Estimates from a network trained on simulations (not first-principles results).

When Li₆TaSbS₈ in P4̄ is calculated with ML-r2SCAN+rVV10, the bulk modulus is 25.7 GPa.

We ran ML-r²SCAN on Ru₃₄AlO₂ in P3̄m1 and found that its bulk modulus is 322 GPa.

When Li₁₆InPt₇ in P6/mmm is calculated with ML-r²SCAN, the bulk modulus is 61 GPa.

We ran ML-r²SCAN on Mg₂CdAs₂ in Ibam and found that its bulk modulus is 54 GPa.